These calculated values have been blurred a little, so none is exact

With approximate HSE06, we obtain for the nearest-neighbour configuration of substitutional S on the O site and a single Li interstitial in m-HfO2 (remark: S_O–Li_i(+7) may not be converged; S_O–Li_i(+5) may not be converged; the host may rearrange around S_O–Li_i(+7); a level of S_O–Li_i may be missing) a ε(+7/+5) referenced to the valence band edge of 1.01 eV.